Estimated by a model fitted to DFT

W migration by the vacancy mechanism in GaN [P63mc] (wurtzite, on Ga's site, paired with a vacancy of Ga, charge -3) was studied in surrogate HSE06, where its migration barrier equals 2.53 eV.

Within ML-estimated HSE06, Sn on C's site next to interstitial Ni in 4H-SiC [P63mc] (remark: shallow levels aren't counted) is found to have a (+1/0) thermodynamic transition level below the conduction band edge of 1.89 eV.

Within ML-HSE06, Ru migration by the interstitial mechanism in HfO2 [Pca21] (polar orthorhombic, charge +2) is found to have a migration barrier of 3.11 eV.